Machine-learning estimates, not calculations

When cubic Mo3Ga(110) on top of trigonal ZrTe2(0001) is calculated with ML-estimated r2SCAN+rVV10, the ideal work of separation is 2 J/m².
We ran ML-estimated r2SCAN+rVV10 on hexagonal Hf5Ge3(10-10) on top of hexagonal PtSb(10-10) and found that its ideal work of separation is 3 J/m².
We ran ML-estimated r2SCAN+rVV10 on P6222 NbGe2(10-10) on Fm-3m Ir2P(110) and found that its ideal work of separation is 3.4 J/m².
We ran ML-estimated r2SCAN+rVV10 on a film of Cr(110) on NbSi2(11−21) (remark: this method has passed no lab check, and failed one on pairs that react) and found that its ideal work of separation is 4 J/m².